Predictions of a model fitted to DFT for known or invented materials (not calculations)

formula & space group & case & theory & remark & formation energy in the 0 charge state with the Fermi level at the valence band maximum [eV] \\
\hline
B1 P1 Se3 & C2/m & Se vacancy defect (Vac$_\text{Se}$), at the defect's most favorable μ limit & ML-r2SCAN+rVV10 with HSE06 band edges & further charges may be stable & 1.23 \\
strontium lanthanum gallium oxide SrLa$_2$Ga$_2$O$_7$ & I4/mmm & Ga-site Pb (Pb$_\text{Ga}$), at the defect's most favorable μ limit & ML-r2SCAN with HSE06 band edges & further charges may be stable & 2.31 \\